Approximate values from a learned model for known or invented materials (not simulated directly).

ML-r2SCAN+rVV10 predicts that bilayer PtTe (remark: this method failed a lab check) has a W_sep of 0.712 J/m².

ML-r2SCAN+rVV10 predicts that BL VOBr₂ (remark: this method failed a lab check) has a W_sep of 0.235 J/m².

ML-r2SCAN+rVV10 predicts that BL AgIO₃ (remark: this method failed a lab check) has a W_sep of 0.739 J/m².

ML-r2SCAN+rVV10 predicts that bilayer Ba2BiTe2 (remark: this method failed a lab check) has a W_sep of 0.294 J/m².

ML-r2SCAN+rVV10 predicts that BL AsTe (remark: this method failed a lab check) has a W_sep of 0.346 J/m².

ML-r2SCAN+rVV10 gives bilayer HfOI2 (remark: this method failed a lab check) a W_sep of 0.244 J/m².

ML-r2SCAN+rVV10 gives BL WO₃ (remark: this method failed a lab check) a W_sep of 0.423 J/m².

ML-r2SCAN+rVV10 predicts that bilayer CuS (remark: this method failed a lab check) has a W_sep of 0.382 J/m².

ML-r2SCAN+rVV10 predicts that BL NbFeSe₄ (remark: this method failed a lab check) has a W_sep of 0.356 J/m².

ML-r2SCAN+rVV10 predicts that bilayer ScAsSe4 (remark: this method failed a lab check) has a W_sep of 0.272 J/m².

ML-r2SCAN+rVV10 gives bilayer PtCPH3O3 (remark: this method failed a lab check) a W_sep of 0.248 J/m².

ML-r2SCAN+rVV10 gives bilayer CdCl2 (remark: this method failed a lab check) a W_sep of 0.181 J/m².

ML-r2SCAN+rVV10 gives bilayer Cd(OH)2 (remark: this method failed a lab check) a W_sep of 0.549 J/m².

ML-r2SCAN+rVV10 predicts that BL MnI₂ (remark: this method failed a lab check) has a W_sep of 0.198 J/m².

ML-r2SCAN+rVV10 predicts that BL LuTe₃ (remark: this method failed a lab check) has a W_sep of 0.391 J/m².

ML-r2SCAN+rVV10 predicts that BL HfTeSe (remark: this method failed a lab check) has a W_sep of 0.287 J/m².